Estimates from a network trained on simulations (not calculations)

Task: estimate the ML-r2SCAN+rVV10 result for glassy Ag<sub>25</sub>As<sub>26</sub>Se<sub>49</sub> (remark: a learned potential made the glass).
Answer: volumetric mass density 5.8 g/cm^3

Q: What does ML-r2SCAN+rVV10 with HSE06 band edges give for MoS<sub>2</sub> monolayer in contact with CoSi<sub>2</sub>(110) (remark: this method failed a lab check)?
A: The barrier height Φ<sub>Bn</sub> is 0.6 eV.

Q: What does ML-DFT-r2SCAN give for a neutral N vacancy in Mn4AlGe3N8 (P1) (N-rich)?
A: The defect formation enthalpy ΔH<sub>f</sub> is 1.5 eV.

Q: What does ML-r2SCAN+rVV10 with HSE06 band edges give for the cubic TiN(100)/trigonal CuScS<sub>2</sub>(11-20) contact (remark: this method failed a lab check)?
A: The barrier height Φ<sub>Bn</sub> is 0.5 eV.

Task: estimate the ML model of a dielectric-dependent hybrid+SOC result for the K<sub>0.5</sub>Ag<sub>0.5</sub>TaO<sub>3</sub>/NaSbO<sub>3</sub> interface (substrate: SrTiO<sub>3</sub>(001)) (remark: this method failed a lab check).
Answer: CBM of NaSbO<sub>3</sub> relative to K<sub>0.5</sub>Ag<sub>0.5</sub>TaO<sub>3</sub> -1.2 eV

Task: estimate the ML-DFT-r2SCAN result for amorphous La56Mg23Sn21 oxynitride with 20% N (remark: a learned potential made the glass).
Answer: form. energy -2.5 eV per atom

Q: What does ML-r2SCAN+rVV10 with HSE06 band edges give for P42/mnm MgF2(110) on Pmmm KAuO2(011)?
A: The VBM of MgF<sub>2</sub> relative to KAuO<sub>2</sub> is -4.1 eV.

Task: estimate the ML-DFT-r2SCAN result for Ti alloyed with Cd (T = 800 K).
Answer: Gibbs free energy of grain boundary segregation -0.3 eV

Q: What does ML-r2SCAN+rVV10 give for amorphous Ge50Se40Te10 (remark: a learned potential made the glass)?
A: The energy of formation from the elements is -0.1 eV per atom.

Q: What does ML-DFT-r2SCAN give for glassy 82Nb<sub>2</sub>O<sub>5</sub>·18Y<sub>2</sub>O<sub>3</sub> (remark: a learned potential made the glass)?
A: The total dielectric constant (electronic + ionic) is 22.

Task: estimate the ML-DFT-r2SCAN result for CdRuTeSe6 (P-31c).
Answer: predicted E<sub>gap</sub> 0.0 eV

Task: estimate the ML-DFT-r2SCAN result for CoGaTaZr<sub>5</sub>Si<sub>5</sub> (C2/m).
Answer: predicted E<sub>gap</sub> 0.0 eV

Task: estimate the ML-r2SCAN with HSE06's shift result for amorphous Fe20Ge67S13 (remark: a learned potential made the glass; this method failed a lab check).
Answer: predicted Tauc optical gap 1.0 eV

Q: What does an ML model of a dielectric-dependent hybrid+SOC give for the β-AlGaO<sub>3</sub>/β-AlIn<sub>0.25</sub>Ga<sub>0.75</sub>O<sub>3</sub> interface (substrate: β-Al<sub>0.25</sub>In<sub>0.25</sub>Ga<sub>1.5</sub>O<sub>3</sub>(010)) (remark: this method failed a lab check)?
A: The CBM of β-AlIn<sub>0.25</sub>Ga<sub>0.75</sub>O<sub>3</sub> relative to β-AlGaO<sub>3</sub> is -0.4 eV.

Q: What does ML-DFT-r2SCAN give for V<sub>O</sub><sup>0</sup> in MoFr<sub>2</sub>O<sub>4</sub> (Pnma) (oxygen chemical potential at its upper limit)?
A: The defect formation enthalpy ΔH<sub>f</sub> is 4.9 eV.

Q: What does ML-HSE06+D3 give for ordered MnTe<sub>0.5</sub>Se<sub>0.5</sub> (P-6m2)?
A: The predicted E<sub>gap</sub> is 1.3 eV.

Task: estimate the ML-r2SCAN+rVV10 result for Ge26H16N8O4 (P-1).
Answer: electron effective mass 0.8 m₀

Q: What does an ML model of a learned potential give for glassy 42.9Y<sub>2</sub>O<sub>3</sub>·57.1SiO<sub>2</sub>?
A: The volumetric mass density is 4.2 g/cm^3.

Q: What does ML-HSE06+SOC give for the In<sub>0.75</sub>Ga<sub>0.25</sub>As<sub>0.0625</sub>P<sub>0.9375</sub>/InAs<sub>0.75</sub>P<sub>0.25</sub> interface (substrate: InAs(001)) (remark: this method failed a lab check)?
A: The CBM of InAs<sub>0.75</sub>P<sub>0.25</sub> relative to In<sub>0.75</sub>Ga<sub>0.25</sub>As<sub>0.0625</sub>P<sub>0.9375</sub> is -0.3 eV.

Task: estimate the ML-DFT-r2SCAN result for FeNiSb6 (Pn-3).
Answer: E<sub>f</sub> -0.1 eV per atom

Task: estimate the ML-DFT-r2SCAN result for melt-quenched amorphous Fe<sub>59</sub>Co<sub>31</sub>Ti<sub>10</sub> (remark: a learned potential made the glass).
Answer: energy of formation from the elements 0.0 eV per atom

Task: estimate the ML-DFT-r2SCAN result for Al<sub>2</sub>ScSr<sub>3</sub>O<sub>8</sub> (C2/c).
Answer: electronic part of the relative permittivity at the r²SCAN level 3.7

Task: estimate the ML-DFT-r2SCAN result for V<sub>Sr</sub><sup>0</sup> in CuCaSr<sub>3</sub> (P2<sub>1</sub>/m) (strontium chemical potential at its upper limit).
Answer: defect formation enthalpy ΔH<sub>f</sub> 1.0 eV

Q: What does ML-DFT-r2SCAN give for Mg3Ga3Fe3BiPd19 (P-6m2)?
A: The shear modulus of elasticity is 49 GPa.